Values estimated by a neural network for possibly hypothetical materials (not first-principles results).

Q: What does ML-r2SCAN with HSE06's shift give for amorphous Ga0.55Se0.26S0.19 (remark: a learned potential made the glass; this method failed a lab check)?
A: The predicted Eg (Tauc) is 1.39 eV.

Q: What does ML-r²SCAN give for MgTiIr4Zn2 (110) (P4/mmm)?
A: The vacuum work function is 4.65 eV.

Task: estimate the ML-r²SCAN result for the Be impurity in Pt at T = 800 K.
Answer: grain-boundary segregation free energy ΔG_seg -0.37 eV

Task: estimate the ML-HSE06 result for the Ga(P) defect in In3Al8AsP12 (P1) (remark: further charges may be stable).
Answer: acceptor ionization energy (-/0) 0.79 eV

Q: What does ML-r2SCAN+rVV10 with HSE06 band edges give for P-3m1 Nd2O2Se(0001) on Cmc21 Al4CO4(110) (remark: 4f levels left out)?
A: The valence band step from Al4CO4 to Nd2O2Se is 1.16 eV.

Task: estimate the ML-PBEsol result for Mn3CuN (Pm-3m).
Answer: room-temperature resistivity 57 μΩ·cm

Task: estimate the ML-r2SCAN+rVV10 with HSE06 band edges result for a hexagonal Ru(0001) contact to hexagonal MoS2(0001) (remark: this method failed a lab check).
Answer: ΦBn 0.60 eV

Q: What does ML-r²SCAN give for Bi24O33(PO4)2 (P222)?
A: The predicted bandgap energy is 2.25 eV.